Q: What does ML-r2SCAN with HSE06 band edges give for 3C-SiC (100) with a Lu5Si3 overlayer (remark: this method failed a lab check)?
A: The φBn is 0.3 eV.

Q: What does ML-r2SCAN with HSE06 band edges give for H-terminated diamond (100) with a VH2 overlayer (remark: this method failed a lab check)?
A: The φBn is 4.9 eV.

Q: What does ML-r2SCAN with HSE06 band edges give for β-Ga2O3 (001) with a Ni4B3 overlayer (remark: this method failed a lab check)?
A: The φBn is 0.6 eV.

Task: estimate the ML-r2SCAN with HSE06 band edges result for Si (100) with a TiRu overlayer, with interfacial Sc (remark: this method failed a lab check).
Answer: φBn 0.4 eV

Q: What does ML-r2SCAN with HSE06 band edges give for SiGe (110) with a V overlayer (remark: this method failed a lab check)?
A: The φBn is 0.6 eV.

Q: What does ML-r2SCAN with HSE06 band edges give for AlN (0001) with a Mo3S4 overlayer (remark: this method failed a lab check)?
A: The φBn is 2.1 eV.

Q: What does ML-r2SCAN with HSE06 band edges give for O-terminated diamond (110) with a NbB2 overlayer (remark: this method failed a lab check)?
A: The φBn is 3.6 eV.

Task: estimate the ML-r2SCAN with HSE06 band edges result for 4H-SiC (0001) with an Au3Cu overlayer (remark: this method failed a lab check).
Answer: φBn 1.7 eV

Q: What does ML-r2SCAN with HSE06 band edges give for InP (110) with a TaNi2 overlayer (remark: this method failed a lab check)?
A: The φBn is 0.3 eV.

Task: estimate the ML-r2SCAN with HSE06 band edges result for ZnS (001) with an YIn3 overlayer (remark: this method failed a lab check).
Answer: φBn 0.8 eV

Q: What does ML-r2SCAN with HSE06 band edges give for Si (111) with a HfRh overlayer, with interfacial S (remark: this method failed a lab check)?
A: The φBn is 0.5 eV.

Task: estimate the ML-r2SCAN with HSE06 band edges result for AlN (10-10) with a PtSn overlayer (remark: this method failed a lab check).
Answer: φBn 3.1 eV

Q: What does ML-r2SCAN with HSE06 band edges give for N-terminated diamond (111) with a MoNi4 overlayer (remark: this method failed a lab check)?
A: The φBn is 1.2 eV.

Task: estimate the ML-r2SCAN with HSE06 band edges result for Pd2Ga on AlN(000-1) (remark: this method failed a lab check).
Answer: φBn 3.7 eV

Q: What does ML-r2SCAN with HSE06 band edges give for Ta2B on Si(111) (remark: this method failed a lab check)?
A: The φBn is 0.5 eV.

Q: What does ML-r2SCAN with HSE06 band edges give for Ga2AsP (001) with a RuB2 overlayer (remark: this method failed a lab check)?
A: The φBn is 1.1 eV.

Task: estimate the ML-r2SCAN with HSE06 band edges result for GaN (0001) with an YRh2 overlayer (remark: this method failed a lab check).
Answer: φBn 1.3 eV

Q: What does ML-r2SCAN with HSE06 band edges give for ErH2 on Si(111), with segregated Er (remark: this method failed a lab check; 4f levels left out)?
A: The φBn is 0.2 eV.

Q: What does ML-r2SCAN with HSE06 band edges give for ZnSe (001) with a Ti2AlC overlayer (remark: this method failed a lab check)?
A: The φBn is 0.7 eV.

Q: What does ML-r2SCAN with HSE06 band edges give for β-Ga2O3 (-201) with a NiB overlayer (remark: this method failed a lab check)?
A: The φBn is 0.1 eV.

Task: estimate the ML-r2SCAN with HSE06 band edges result for AlN (000-1) with a TiIr3 overlayer (remark: this method failed a lab check).
Answer: φBn 2.7 eV

Task: estimate the ML-r2SCAN with HSE06 band edges result for InAlAs2 (110) with an IrGe overlayer (remark: this method failed a lab check).
Answer: φBn 0.6 eV

Q: What does ML-r2SCAN with HSE06 band edges give for H-terminated diamond (100) with a Pd overlayer (remark: this method failed a lab check)?
A: The φBn is 4.9 eV.

Task: estimate the ML-r2SCAN with HSE06 band edges result for β-Ga2O3 (001) with a HfN overlayer (remark: this method failed a lab check).
Answer: φBn -0.1 eV